Estimated by a model fitted to DFT

{"compound": "KPrS2(0001) on Bi2Te3(0001)", "method": "surrogate r2SCAN+rVV10", "ideal work of separation (W_sep) [J/m2]": 0.3}
{"compound": "RbSmS2(10-14) on ErNiSb(110)", "method": "surrogate r2SCAN+rVV10", "ideal work of separation (W_sep) [J/m2]": 1}
{"compound": "TiSi2(001) [Cmcm] on BaMg2Bi2(0001)", "method": "surrogate r2SCAN+rVV10", "remark": "this method failed a lab check: work of separation", "ideal work of separation (W_sep) [J/m2]": 0.9}
{"compound": "Ti3Ge(110) on Pt2B(0001)", "method": "surrogate r2SCAN+rVV10", "ideal work of separation (W_sep) [J/m2]": 4.3}
{"compound": "Pd4S(110) on LiF(100)", "method": "surrogate r2SCAN+rVV10", "remark": "this method failed a lab check: work of separation", "ideal work of separation (W_sep) [J/m2]": 0.6}
{"compound": "P6/mmm YSi2(11-20) on P-62m CaAgP(10-10)", "method": "surrogate r2SCAN+rVV10", "remark": "this method failed a lab check: work of separation", "ideal work of separation (W_sep) [J/m2]": 1.9}
{"compound": "RbCl(110) on BiPO4(10-10)", "method": "surrogate r2SCAN+rVV10", "ideal work of separation (W_sep) [J/m2]": 0.6}
{"compound": "P63mc CdS(0001)B on P-3m1 Mg3Sb2(0001)", "method": "surrogate r2SCAN+rVV10", "ideal work of separation (W_sep) [J/m2]": 1.2}
{"compound": "SmRh(100) on BaMoO3(100)", "method": "surrogate r2SCAN+rVV10", "ideal work of separation (W_sep) [J/m2]": 3.1}
{"compound": "ZnGeP2(100) on SrWO4(001)", "method": "surrogate r2SCAN+rVV10", "ideal work of separation (W_sep) [J/m2]": 0.5}
{"compound": "Pmmn CuTe(001) on I4/mmm HfH2(101)", "method": "surrogate r2SCAN+rVV10", "ideal work of separation (W_sep) [J/m2]": 0.9}
{"compound": "Pm-3m ZrRu(110) on P4/nmm ThOTe(001)", "method": "surrogate r2SCAN+rVV10", "remark": "this method failed a lab check: work of separation", "ideal work of separation (W_sep) [J/m2]": 1.4}
{"compound": "WC(11-20) on ZrSe2(0001)", "method": "surrogate r2SCAN+rVV10", "remark": "this method failed a lab check: work of separation", "ideal work of separation (W_sep) [J/m2]": 1.1}
{"compound": "LaSe(100) on TaO2(100)", "method": "surrogate r2SCAN+rVV10", "ideal work of separation (W_sep) [J/m2]": 1.1}
{"compound": "P6/mmm LaZn5(11-21) on Cmcm CaTi2O4(001)", "method": "surrogate r2SCAN+rVV10", "ideal work of separation (W_sep) [J/m2]": 1.6}
{"compound": "CaI2(0001) on Rb2Se3(110)", "method": "surrogate r2SCAN+rVV10", "ideal work of separation (W_sep) [J/m2]": 0.2}
{"compound": "Mo5Si3(100) on LuN(100)", "method": "surrogate r2SCAN+rVV10", "remark": "this method failed a lab check: work of separation", "ideal work of separation (W_sep) [J/m2]": 2.5}
{"compound": "AlB2(10-11) on Au(111)", "method": "surrogate r2SCAN+rVV10", "ideal work of separation (W_sep) [J/m2]": 2.2}
{"compound": "VRh3(111) on WSi2(110)", "method": "surrogate r2SCAN+rVV10", "ideal work of separation (W_sep) [J/m2]": 5}
{"compound": "SrPd5(10-10) on TaMoN(001)", "method": "surrogate r2SCAN+rVV10", "ideal work of separation (W_sep) [J/m2]": 2.4}
{"compound": "TiB2(10-12) on LaCuOSe(100)", "method": "surrogate r2SCAN+rVV10", "remark": "this method failed a lab check: work of separation", "ideal work of separation (W_sep) [J/m2]": 1.8}
{"compound": "MnPt(001) on ZnIn2Te4(001)", "method": "surrogate r2SCAN+rVV10", "remark": "this method failed a lab check: work of separation", "ideal work of separation (W_sep) [J/m2]": 1.8}
{"compound": "Co(0001) in contact with MnP-type NiGe(210)", "method": "surrogate r2SCAN+rVV10", "remark": "this method has passed no lab check, and failed one on pairs that react", "separation work [J/m2]": 2.8}
{"compound": "TbTe(100) on Cu2O(111)", "method": "surrogate r2SCAN+rVV10", "remark": "this method failed a lab check: work of separation", "ideal work of separation (W_sep) [J/m2]": 1.8}